Predictions of a model fitted to DFT for real and hypothetical materials (not calculations)

At the ML-r2SCAN level, VSi2 on CdSe(0001) shows an interface energy of 1.48 J/m².

At the ML-r2SCAN level, V3Ir on 6H-SiC(000-1) shows an interface energy of 2.09 J/m².

According to ML-r2SCAN, silver on Ga2AsSb(110) has an interface energy of 0.66 J/m².

At the ML-r2SCAN level, LaIr5 on zinc sulfide (001) shows an interface energy of -0.67 J/m².

According to ML-r2SCAN, TiRh3 on Ga2AsP(110) has an interface energy of 0.12 J/m².

At the ML-r2SCAN level, RhSi on 4H-SiC(0001) shows an interface energy of 1.74 J/m².

According to ML-r2SCAN, lanthanum dicarbide on beryllium telluride (001) has an interface energy of -0.63 J/m².

According to ML-r2SCAN, palladium monosilicide on zinc selenide (001) has an interface energy of 0.91 J/m².